# Predictions of a model fitted to DFT for known or invented materials (not simulated directly)

* TiAu3In in C2/c: ML-r²SCAN resistivity times mean free path along best axis 18.8 ×10⁻¹⁶ Ω m²
* TaCuSi in I4/mmm: ML-r²SCAN resistivity times mean free path along best axis 25.7 ×10⁻¹⁶ Ω m²
* Zn2Ni4Pt15 in P4/mmm: ML-r²SCAN resistivity times mean free path along best axis 8.9 ×10⁻¹⁶ Ω m²
* orthorhombic Mg3Co2Ni in #65: ML-r²SCAN resistivity times mean free path along best axis 13.8 ×10⁻¹⁶ Ω m²
* rhombohedral Sc4FePdAl2 in #166: ML-r²SCAN resistivity times mean free path along best axis 16.4 ×10⁻¹⁶ Ω m²
* Ba3NiGa8Al2 in Pmmm: ML-r²SCAN resistivity times mean free path along best axis 20.2 ×10⁻¹⁶ Ω m²
* orthorhombic ScTa3Cd4 in #47: ML-r²SCAN resistivity times mean free path along best axis 11.6 ×10⁻¹⁶ Ω m²
* tetragonal Ca2Mg2ScAu4 in #119: ML-r²SCAN resistivity times mean free path along best axis 14.4 ×10⁻¹⁶ Ω m²